ML-r2SCAN meta-GGA predicts that K2ZnS2O6 (C2221, no. 20) has a vibrational free energy F_vib at T = 298 K of 29 meV per atom.